Surrogate-model predictions

According to ML-estimated r2SCAN+rVV10, the Pb(001)–ScPO4(100) (zircon type) interface (remark: this method failed a lab check: a work of adhesion's change between two substrates) has a work of separation of 0.37 J/m².